Estimates, from a fitted model

ML-estimated melting point [kelvins]:
BeP: 1587
ZnGeO3: 1595